Approximate values from a learned model for known or invented materials (not simulated directly):

With ML-r2SCAN+rVV10, we obtain for MoP2(010) on top of TiGe2(010), coincidence cell 3 (remark: this method failed a lab check) a work of separation of 1.77 J m⁻².